Surrogate-model predictions

{"formula": "I4/mcm TiSb2(110) on I4/mmm KAgO(101)", "xc": "ML-estimated r²SCAN+rVV10", "remark": "this method failed a lab check: work of separation", "work of separation [J/m²]": 0.93}
{"formula": "monoclinic BaBiO3 (010) grown on cubic BaZrO3 (110)", "xc": "ML-estimated r²SCAN+rVV10", "work of separation [J/m²]": 2.36}
{"formula": "hexagonal MoC (10-10) grown on cubic Rb2Te (110)", "xc": "ML-estimated r²SCAN+rVV10", "remark": "this method failed a lab check: work of separation", "work of separation [J/m²]": 0.75}
{"formula": "tetragonal Fe2B (001) grown on cubic Gd2Ti2O7 (100)", "xc": "ML-estimated r²SCAN+rVV10", "remark": "this method failed a lab check: work of separation", "work of separation [J/m²]": 1.72}
{"formula": "tetragonal FeNi (001) grown on monoclinic NdS2 (010)", "xc": "ML-estimated r²SCAN+rVV10", "remark": "this method failed a lab check: work of separation", "work of separation [J/m²]": 1.93}
{"formula": "Pd(001) on N-ended Ta2N(−12−11) (ε-Fe2N structure)", "xc": "ML-estimated r²SCAN+rVV10", "remark": "this method has passed no lab check, and failed one on pairs that react", "work of separation [J/m²]": 3.99}
{"formula": "hexagonal Ti2AlN (0001) grown on orthorhombic CoB (001)", "xc": "ML-estimated r²SCAN+rVV10", "work of separation [J/m²]": 6.42}
{"formula": "orthorhombic NiB (111) grown on orthorhombic VB (010)", "xc": "ML-estimated r²SCAN+rVV10", "work of separation [J/m²]": 4.78}
{"formula": "cubic ScNi2 (100) grown on cubic NiAl (110)", "xc": "ML-estimated r²SCAN+rVV10", "work of separation [J/m²]": 3.57}
{"formula": "Bi (0001)/scheelite-type CaMoO4 (001) interface", "xc": "ML-estimated r²SCAN+rVV10", "remark": "this method failed a lab check: a work of adhesion's change between two substrates", "work of separation [J/m²]": 0.27}
{"formula": "Mg (0001)/rutile-type IrO2 (101) interface", "xc": "ML-estimated r²SCAN+rVV10", "remark": "this method has passed no lab check, and failed one on pairs that react", "work of separation [J/m²]": 4.02}
{"formula": "tetragonal Sr2Nb5O9 (001) grown on cubic IrAs3 (100)", "xc": "ML-estimated r²SCAN+rVV10", "remark": "this method failed a lab check: work of separation", "work of separation [J/m²]": 1.5}
{"formula": "Cmc21 MoP2(010) on R-3m SrNiF6(11-20)", "xc": "ML-estimated r²SCAN+rVV10", "remark": "this method failed a lab check: work of separation", "work of separation [J/m²]": 1.36}
{"formula": "cubic LaBi (100) grown on orthorhombic KAs (001)", "xc": "ML-estimated r²SCAN+rVV10", "remark": "this method failed a lab check: work of separation", "work of separation [J/m²]": 0.41}
{"formula": "orthorhombic Ag3Sn (021) grown on rhombohedral Fe2O3 (10-11)", "xc": "ML-estimated r²SCAN+rVV10", "remark": "this method failed a lab check: work of separation", "work of separation [J/m²]": 1.28}
{"formula": "cubic Ag2MoO4 (111) grown on cubic CaF2 (111)", "xc": "ML-estimated r²SCAN+rVV10", "work of separation [J/m²]": 0.51}